Estimates from a network trained on simulations for materials that may not exist (not first-principles results):

ML-DFT-r2SCAN run on orthorhombic CuCNH₂S₂ [Pmm2] finished: electronic contribution to the dielectric constant from r2SCAN = 5.25
ML-DFT-r2SCAN run on monoclinic W₈MoZn₁₀VNb₈ [P2/m] finished: ħω_p = 2.92 eV
ML-DFT-r2SCAN run on monoclinic strontium hafnium oxide Sr₂Hf₃O₈(111) surface [C2/m] finished: r2SCAN-calculated adsorption energy E_ads for NH₃ = -1.05 eV
ML-r²SCAN+rVV10 run on indium (101)–tin monosulfide monolayer interface finished: unrelaxed W_sep = 0.50 J m⁻²
ML-DFT-HSE06 run on Cs2PuCo3P2O12 [P212121] finished: high-frequency relative permittivity = 2.92
ML-r²SCAN+U run on Ba2La2CoTe2O12 [R-3], at 300 K finished: k_L (no isotope scattering) = 2.68 W/(m K)
ML-r²SCAN+rVV10 run on Sr4PdP2 [Pmmm], at 300 K finished: k_L (no isotope scattering) = 1.72 W/(m K)
ML-r²SCAN+rVV10 run on amorphous Zr₀.₅₈Y₀.₄₂O₀.₇₁₆N₀.₇₁₆ (remark: a learned potential made the glass) finished: gravimetric density = 5.31 g/cm^3
ML-r²SCAN+U run on tetragonal FeBa₂O₃F [P4/nmm], T = 300 K finished: k_L (no isotope scattering) = 4.0 W/(m K)
an ML model of the study of a defect (r²SCAN+rVV10, against HSE06's band edges) run on Sb16Te21S3 [P-1], interstitial Ni (remark: further charges may be stable) finished: mid-gap defect formation energy in the most favourable chemical-potential limit = 1.05 eV
ML-DFT-r2SCAN run on amorphous Si₀.₆₁Sc₀.₃₃Al₀.₀₆O₁.₂₆₈N₀.₃₅₈ (remark: a learned potential made the glass) finished: formation energy E_f = -2.71 eV atom⁻¹
ML-r²SCAN+rVV10 with HSE06 band edges run on I-42m Zr3GeO8(101) on Pnma SrY2O4(001) finished: hole barrier from Zr₃GeO₈ into SrY₂O₄ = -0.43 eV